ML-r2SCAN meta-GGA gives a largely disordered BaTa/a-SiO2 gate stack (remark: a learned potential made the glass) a work of separation with slabs frozen at the interface geometry of 2.96 J m⁻².
ML-HSE06 hybrid DFT gives monoclinic ZrEr2S5 in #15 a static dielectric constant κ of 22.0.
ML-HSE06 + spin-orbit coupling predicts that the junction between Mg0.4375Zn0.5625Se and CdS grown on InP(001) (remark: this method failed a lab check) has a band offset VBM(Zn0.5625Mg0.4375Se) − VBM(CdS) of 0.30 eV.
ML-r2SCAN meta-GGA gives FeVC in R-3m a G-modulus of 104 GPa.
an ML model of the study of adsorption in HSE06 (starting from r²SCAN+rVV10's structures) gives the (11-1) surface of LiAl2Te3I in Cm a CO adsorption energy (HSE06) of -0.48 eV.
ML-r²SCAN+rVV10 predicts that amorphous zirconium titanium oxide (Zr0.88Ti0.12O2) (remark: a learned potential made the glass) has an E_form of -3.63 eV/atom.
ML-HSE06 + spin-orbit coupling gives Al0.0625Ga0.9375N/In0.125Al0.1875Ga0.6875N on GaN(10−10) (remark: this method failed a lab check) a band offset CBM(In0.125Al0.1875Ga0.6875N) − CBM(Al0.0625Ga0.9375N) of -0.20 eV.
ML-r²SCAN and r²SCAN+rVV10 gives triclinic Bi2GeTeO8 in #2 an ε_inf of 4.96.
ML-r²SCAN+rVV10 predicts that amorphous Mg53Se18Te29 (remark: a learned potential made the glass) has an E_form of -0.97 eV/atom.
ML-r²SCAN+rVV10 with HSE06 band edges gives Cd-site Li in tetragonal Sn2CdBeAs4 in #82 (remark: further charges may be stable) a (0/-) acceptor level above the valence band of 0.02 eV.
ML-r2SCAN meta-GGA gives monoclinic TiAg2O3(13-3) in #15 an ionization potential of 5.81 eV.
ML-r2SCAN meta-GGA gives tetragonal Zn2Ga2La in #126 a Drude plasma energy ħΩ_p of 4.88 eV.
an ML model of the study of adsorption in HSE06 (starting from r²SCAN's structures) predicts that tetragonal Li3AsHf4(102) in #121 has a H2O adsorption energy (HSE06) of -1.00 eV.
ML-r²SCAN+rVV10 predicts that amorphous Si72N28 at 2.402 g/cm³ (remark: a learned potential made the glass) has an E_form of -0.32 eV/atom.
ML-HSE06 + spin-orbit coupling gives the junction between Al0.6875In0.3125P and HgS grown on GaAs0.6875Sb0.3125(001) (remark: this method failed a lab check) a band offset VBM(In0.3125Al0.6875P) − VBM(HgS) of 0.00 eV.
ML-r2SCAN meta-GGA gives amorphous Si-Y-Mg-O-N (cation ratio Si:Y:Mg = 54:36:10, N/(N+O) = 0.3) (remark: a learned potential made the glass) a low-frequency dielectric constant of 11.6.